Within ML-r²SCAN+rVV10, monoclinic Ba6Sb2PSe (P2_1/c) is found to have a bandgap calculated with spin–orbit coupling (SOC) of 0.00 eV.
monoclinic Cd5Pt2S8O11 (C2/c) was studied in ML-r²SCAN+rVV10 and r²SCAN, where its position of the strongest infrared absorption band equals 830 cm-1.
rhombohedral BrIrRhF6 (R32) was studied in ML-r²SCAN+U, where its vibrational free energy F_vib at T = 1000 K equals -280 meV/atom.
Within ML-r²SCAN, rhombohedral Sc4Ta8Co3Ge3Pd6 (R-3m) is found to have an interband ε_2 at 1.5 eV of 29.0.
triclinic C14H13N5B2S (P-1) was studied in ML-r²SCAN+SOC, where its spin splitting ΔE_VB equals 0.00 meV.
Within ML-r²SCAN shifted to the HSE06 gap, ZrPu4O10 (I4/mmm) is found to have a direct contribution to the absorption coefficient at 589 nm of 0.0 per μm.
Within ML-r²SCAN+SOC, ZrIrAlSn (F-43m) is found to have a conduction band spin splitting parameter α_c of 0.1450 eV Å.
monoclinic TiGaO4 (Cm) (at 300 K) was studied in ML-r²SCAN+U, where its Λ_median of heat-carrying phonons equals 32.2 nm.
monoclinic C4H10P2O10Zn (C2/c) was studied in ML-r²SCAN+rVV10 shifted to the HSE06 gap, where its estimated excess of the optical onset over the energy gap equals 0.240 eV.
Within ML-r²SCAN, orthorhombic CsAlO2 (Cmcm) is found to have a sum of infrared (IR) band intensities of 2085 km/mol.
Within ML-r²SCAN, monoclinic Ti3ZnPt (P2_1/m) is found to have a formation energy with SOC of -0.50 eV/atom.
trigonal FeSnPoSe (P31m) was studied in ML-r²SCAN+rVV10, where its energy separation between the two highest valence bands equals 0.239 eV.
Within ML-r²SCAN+U, trigonal Ca4Cr2SnO8 (P3) is found to have a volume per atom of 13.0 Å3/atom.
tetragonal La4Pt3Sb8 (P-4m2) was studied in ML-r²SCAN+rVV10, where its max. plasma freq. equals 4.46 eV.
Within ML-r²SCAN+rVV10 shifted to the HSE06 gap, orthorhombic BaAl2Te2Se2 (Cccm) is found to have an E_onset (direct absorption, α = 10/μm) of 3.95 eV.
tetragonal Ti2MoPd (P4/mmm) was studied in ML-r²SCAN, where its interband ε_2 at 1.25 eV equals 35.9.